Machine-learning estimates, not calculations

1. α-Al$_2$O$_3$ [R$\bar{3}$c, no. 167], $\mathrm{Ca_{Al}}$–$\mathrm{Cl_{i}}$ complex: surrogate hybrid DFT (HSE06) (remark: shallow levels aren't counted) double acceptor level (-1/-2) above E$_v$ 4.89 eV
2. monoclinic HfO2 [P21/c], K on Hf's site next to S on O's site: ML-hybrid DFT (HSE06) (remark: shallow levels aren't counted) transition level (+3/+1) above E$_v$ 1.68 eV
3. β-Ga$_2$O$_3$, $\mathrm{In_{Ga}}$–$\mathrm{Sb_{Ga}}$ complex: ML-predicted hybrid DFT (HSE06) (remark: shallow levels aren't counted) transition level (+2/0) above E$_v$ 3.37 eV
4. bixbyite In2O3 [Ia-3], Ga on In's site next to P on O's site: ML-hybrid DFT (HSE06) (remark: shallow levels aren't counted) transition level (+5/+3) above E$_v$ 1.31 eV
5. 4H-SiC, $\mathrm{F_{C}}$–$\mathrm{Cu_{i}}$ complex: ML-hybrid DFT (HSE06) (remark: shallow levels aren't counted) transition level (+4/+2) above E$_v$ 0.16 eV
6. diamond cubic Si, Ta at a substitutional site complexed with vanadium at an interstitial site: ML-predicted hybrid DFT (HSE06) (remark: shallow levels aren't counted) double donor level (+2/+1) above E$_v$ 0.5 eV
7. HfSiO$_4$ [I4$_1$/amd, no. 141], $\mathrm{P_{Hf}}$–$\mathrm{S_{O}}$ complex: ML-hybrid DFT (HSE06) (remark: shallow levels aren't counted) transition level (+1/-1) above E$_v$ 4.61 eV
8. BN [F-43m], Sn on B's site next to Sn on B's site: estimated hybrid DFT (HSE06) (remark: shallow levels aren't counted) double acceptor level (-1/-2) above E$_v$ 5.6 eV